RbH2AsO2 (Pnma), (001) surface, from the bulk band edges by ML-r2SCAN -> ionization energy 5.83 eV
ErPdPb (P63mc), (10-13) surface by ML-r2SCAN -> surface energy γ 1.10 J m⁻²